Machine-learning estimates, not calculations

Crystal & Symmetry & Case & Method & Result \\
\hline
C & Fd-3m & O on the C sublattice as a nearest neighbour of the C_i defect & surrogate HSE06 & energy lowering upon pairing, O_C(+1) + C_i(+1) → O_C–C_i(+2) 3.81 eV \\
beta-Ga2O3 & - & Sc on Ga's site next to interstitial Li & ML-estimated HSE06 & binding energy (positive if they attract) (Sc_Ga(0) + Li_i(+1) → Sc_Ga–Li_i(+1)) 0.06 eV \\